{"compound": "W(110)/KCl(110) (rock salt structure)", "method": "ML-r²SCAN+rVV10 with HSE06 band edges", "Schottky barrier to the conduction band [eV]": 2.1}
{"compound": "Fe(110)/LiTaO3(11−20) (lithium niobate structure)", "method": "ML-r²SCAN+rVV10 with HSE06 band edges", "Schottky barrier to the conduction band [eV]": 1.3}
{"compound": "Sc(0001)/Hf-terminated SrHfO3(101) (orthorhombic perovskite structure)", "method": "ML-r²SCAN+rVV10 with HSE06 band edges", "Schottky barrier to the conduction band [eV]": 1.2}
{"compound": "Mo(110)/ZrO2(110) (polar orthorhombic hafnia structure)", "method": "ML-r²SCAN+rVV10 with HSE06 band edges", "Schottky barrier to the conduction band [eV]": 1.6}
{"compound": "Re(0001)/KMgF3(110) (cubic perovskite structure)", "method": "ML-r²SCAN+rVV10 with HSE06 band edges", "Schottky barrier to the conduction band [eV]": 3.5}
{"compound": "CuAu(101)/TiO2-terminated SrTiO3(001) (cubic perovskite structure)", "method": "ML-r²SCAN+rVV10 with HSE06 band edges", "Schottky barrier to the conduction band [eV]": 0.4}
{"compound": "W(110)/Ga2O3(0001) (corundum structure)", "method": "ML-r²SCAN+rVV10 with HSE06 band edges", "Schottky barrier to the conduction band [eV]": 1.2}
{"compound": "CuZn(110)/Zr-terminated CaZrO3(010) (orthorhombic perovskite structure)", "method": "ML-r²SCAN+rVV10 with HSE06 band edges", "Schottky barrier to the conduction band [eV]": 2.3}
{"compound": "Ba(110) on AlF3(11−20) (rhombohedral trifluoride structure)", "method": "ML-r²SCAN+rVV10 with HSE06 band edges", "Schottky barrier to the conduction band [eV]": 1.7}
{"compound": "Co(0001)/SiO2(001) (α-cristobalite structure)", "method": "ML-r²SCAN+rVV10 with HSE06 band edges", "Schottky barrier to the conduction band [eV]": 3.4}
{"compound": "Co(0001)/Li2O(111) (antifluorite structure)", "method": "ML-r²SCAN+rVV10 with HSE06 band edges", "Schottky barrier to the conduction band [eV]": 5.2}
{"compound": "Sn(100)/LiCl(001) (rock salt structure)", "method": "ML-r²SCAN+rVV10 with HSE06 band edges", "Schottky barrier to the conduction band [eV]": 4.0}
{"compound": "Ga(010)/ScN(001) (rock salt structure)", "method": "ML-r²SCAN+rVV10 with HSE06 band edges", "Schottky barrier to the conduction band [eV]": -0.2}
{"compound": "CuPd(110)/LiF(001) (rock salt structure)", "method": "ML-r²SCAN+rVV10 with HSE06 band edges", "Schottky barrier to the conduction band [eV]": 6.4}
{"compound": "Cu(001)/Sr-terminated SrZrO3(010) (orthorhombic perovskite structure)", "method": "ML-r²SCAN+rVV10 with HSE06 band edges", "Schottky barrier to the conduction band [eV]": 1.9}
{"compound": "Ru(0001)/SiC(11−20) (4H structure)", "method": "ML-r²SCAN+rVV10 with HSE06 band edges", "Schottky barrier to the conduction band [eV]": 1.6}
{"compound": "Ru(0001) on BeAl2O4(101) (olivine structure)", "method": "ML-r²SCAN+rVV10 with HSE06 band edges", "Schottky barrier to the conduction band [eV]": 4.7}
{"compound": "Hf(0001)/BeO(11−20) (wurtzite structure)", "method": "ML-r²SCAN+rVV10 with HSE06 band edges", "Schottky barrier to the conduction band [eV]": 4.5}
{"compound": "Ir(111)/In2O3(110) (bixbyite structure)", "method": "ML-r²SCAN+rVV10 with HSE06 band edges", "Schottky barrier to the conduction band [eV]": 0.1}
{"compound": "Pb(111) on Li2O(110) (antifluorite structure)", "method": "ML-r²SCAN+rVV10 with HSE06 band edges", "Schottky barrier to the conduction band [eV]": 3.7}
{"compound": "Ce(111)/GaPO4(01−12) (berlinite structure)", "method": "ML-r²SCAN+rVV10 with HSE06 band edges", "Schottky barrier to the conduction band [eV]": 1.9}
{"compound": "Al3Sc(111)/SrMoO4(001) (scheelite structure)", "method": "ML-r²SCAN+rVV10 with HSE06 band edges", "Schottky barrier to the conduction band [eV]": 0.6}
{"compound": "CuAu(101) on LiAlO2(100) (γ-LiAlO2 structure)", "method": "ML-r²SCAN+rVV10 with HSE06 band edges", "Schottky barrier to the conduction band [eV]": 2.8}
{"compound": "Zn(0001) on MgTiO3(0001) (ilmenite structure)", "method": "ML-r²SCAN+rVV10 with HSE06 band edges", "Schottky barrier to the conduction band [eV]": 1.7}
{"compound": "V(110)/GeO2(110) (rutile structure)", "method": "ML-r²SCAN+rVV10 with HSE06 band edges", "Schottky barrier to the conduction band [eV]": 0.4}
{"compound": "Re(0001)/Ta3N5(110) (pseudobrookite structure)", "method": "ML-r²SCAN+rVV10 with HSE06 band edges", "Schottky barrier to the conduction band [eV]": 0.4}
{"compound": "Bi(0001)/BP(110) (zinc blende structure)", "method": "ML-r²SCAN+rVV10 with HSE06 band edges", "Schottky barrier to the conduction band [eV]": 1.1}
{"compound": "Bi(0001)/Sc2Si2O7(110) (thortveitite structure)", "method": "ML-r²SCAN+rVV10 with HSE06 band edges", "Schottky barrier to the conduction band [eV]": 2.1}
{"compound": "Cu3Au(111)/TiO2(100) (rutile structure)", "method": "ML-r²SCAN+rVV10 with HSE06 band edges", "Schottky barrier to the conduction band [eV]": 0.3}
{"compound": "Ni(111)/Bi2O3(010) (bismite structure)", "method": "ML-r²SCAN+rVV10 with HSE06 band edges", "Schottky barrier to the conduction band [eV]": 1.3}
{"compound": "Zn(0001) on Al2O3(01−12) (corundum structure)", "method": "ML-r²SCAN+rVV10 with HSE06 band edges", "Schottky barrier to the conduction band [eV]": 3.7}
{"compound": "Al3Sc(111)/ZnWO4(010) (wolframite structure)", "method": "ML-r²SCAN+rVV10 with HSE06 band edges", "Schottky barrier to the conduction band [eV]": 0.3}